Estimates from a network trained on simulations for known or invented materials (not first-principles results):

ML-r2SCAN+rVV10 with HSE06 band edges predicts that the GaTe monolayer/AuIn₂(111) interface (remark: this method failed a lab check) has an electron Schottky barrier of 0.59 eV. ML-r²SCAN predicts that FeRuCu (Imm2) has a G of 82 GPa. ML-r²SCAN predicts that La₄Sc₂Si₃S₃ (C2/c) has an incompressibility of 73 GPa. ML-HSE06 predicts that V_Na in Na₃Y₂SiB₃O₁₂ (P-1) (remark: further charges may be stable) has a donor level (+1/0) above E_v of 0.25 eV. ML-r²SCAN predicts that Li₃P₁₁ (Pbcn) has an effective hole mass of 1.29 m0. ML-r²SCAN gives AlTa₃N₆ (P2₁/m) an effective hole mass of 1.04 m0. ML-r2SCAN+rVV10 with HSE06 band edges predicts that Hᵢ in NaSSe₃ (P2₁/c) (in the growth that favours it most) (remark: further charges may be stable) has a formation energy ΔE_f with the Fermi level at the center of the bandgap of 1.28 eV. ML-r²SCAN predicts that Sc₂Tc₃Ge (P6₃/mmc) has a bulk resistivity at room temperature of 40.1 μΩ-cm. ML-r²SCAN gives LiGa₂PS₂ (I-4m2) (temperature: 300) a mean κ_lat at 300 K with no phonon–isotope scattering (r2SCAN phonon BTE) of 30.1 W/(m K). ML-RPBE gives a BaPtZn₂Sn(001) slab (I4mm) a S adsorption energy (RPBE) of -1.66 eV. ML-r2SCAN+rVV10 gives a-Sn₇Ge₄Te₈₉ (remark: a learned potential made the glass) a tensile modulus of 20.7 GPa. ML-r2SCAN+rVV10 gives cubic Ir(100)/cubic LaAlO₃(110) (remark: this method failed a lab check) a work of separation (WoS) of 1.84 J m-2. ML-r2SCAN with HSE06 band edges gives Sb_Sn in perovskite CaSnO₃ (in the growth that favours it most) (remark: further charges may be stable) a formation energy ΔE_f with the Fermi level at the center of the bandgap of -1.22 eV. ML-HSE06 + SOC predicts that the Al₀.₆₈₇₅Ga₀.₃₁₂₅P/ZnS interface, coherently strained to (001)-oriented GaAs (remark: this method failed a lab check) has a conduction band offset E_c(ZnS) − E_c(Al₀.₆₈₇₅Ga₀.₃₁₂₅P) of 0.22 eV. ML-r2SCAN+rVV10 gives In(101) on LiCl(001) (rock salt structure) (remark: this method failed a lab check) an interfacial cleavage energy of 0.25 J m-2. ML-r2SCAN+rVV10 predicts that the (10-11) surface of CaCoSb (R3m) has a specific surface energy of 0.95 J m-2. ML-r2SCAN+rVV10 with HSE06 band edges predicts that orthorhombic CoGe₂(110) on a cubic KMgF₃(110) substrate, lattice match 3 (remark: this method failed a lab check) has an electron Schottky barrier of 3.25 eV. ML-HSE06 predicts that Ca2Pa2P2S2N (P21) has an estimated electronic band gap of 0.31 eV. ML-r2SCAN+rVV10 gives a-(Al₂O₃)₀.₂₄₂(ZrO₂)₀.₄₁(SiO₂)₀.₃₄₈ (remark: a learned potential made the glass) an energy of formation of -3.27 eV per atom. ML-HSE06 predicts that a K₂AgAlP₂(011) slab (Ibam) (from the bulk band edges) has a VBM depth below vacuum of 3.81 eV. ML-r²SCAN gives LaScAgZn (F-43m) a formation energy of -0.24 eV per atom. ML-r2SCAN+rVV10 predicts that Ti2Zn3Ni33Ge6B3 (Pmma) has a G of 97 GPa. ML-r2SCAN with HSE06 band edges gives F_O in ZnAlON (Pmc2₁) (remark: further charges may be stable) a donor level (+1/0) above E_v of 3.38 eV. ML-r2SCAN+rVV10 gives the (10-14) surface of Ba2TeS (R-3m) a specific surface energy of 0.39 J m-2.